Machine-learning estimates, not calculations

The (B<sub>C</sub>–S<sub>C</sub>) defect complex in 3C-carborundum (F-43m, #216) was studied in ML-estimated HSE06, where its pairing energy (> 0 is attractive) for neutral pair from neutral constituents equals 2.51 eV.
The (C<sub>O</sub>–Fe<sub>Al</sub>) defect complex in α-aluminium oxide (R-3c, #167) was studied in ML-estimated HSE06, where its pairing energy (> 0 is attractive) for E<sub>F</sub> = E<sub>v</sub> + E<sub>g</sub>/2 equals 1.28 eV.
Se on F's site next to a vacancy of Ca in CaF2 (Fm-3m) was studied in surrogate HSE06, where its pairing energy (> 0 is attractive) for neutral pair from neutral constituents equals 5.78 eV.
The (K<sub>Ga</sub>–Li<sub>i</sub>) defect complex in wurtzite gallium(III) nitride (P6<sub>3</sub>mc, #186) was studied in estimated HSE06, where its pairing energy (> 0 is attractive) for neutral pair from neutral constituents equals 3.08 eV.
Within estimated HSE06, the (In<sub>Hf</sub>–Sn<sub>Hf</sub>) defect complex in hafnium dioxide (Pca2<sub>1</sub>, #29) is found to have a pairing energy (> 0 is attractive) for (In<sub>Hf</sub>-Sn<sub>Hf</sub>)<sup>+</sup> formed from In<sub>Hf</sub><sup>+</sup> + Sn<sub>Hf</sub><sup>0</sup> of 0.14 eV.
The (Cl<sub>O</sub>–Mo<sub>Ga</sub>) defect complex in beta-gallia was studied in ML-predicted HSE06, where its pairing energy (> 0 is attractive) for (Cl<sub>O</sub>-Mo<sub>Ga</sub>)<sup>+</sup> formed from Cl<sub>O</sub><sup>+</sup> + Mo<sub>Ga</sub><sup>0</sup> equals 0.02 eV.
Within surrogate HSE06, Sc on Si's site next to Sn on Si's site in alpha-quartz SiO2 (P3221) is found to have a pairing energy (> 0 is attractive) for (Sc<sub>Si</sub>-Sn<sub>Si</sub>)<sup>-</sup> formed from Sc<sub>Si</sub><sup>-</sup> + Sn<sub>Si</sub><sup>0</sup> of -0.12 eV.
Be on B's site next to Sb on B's site in h-BN (P63/mmc) was studied in estimated HSE06, where its pairing energy (> 0 is attractive) for neutral pair from neutral constituents equals 3.03 eV.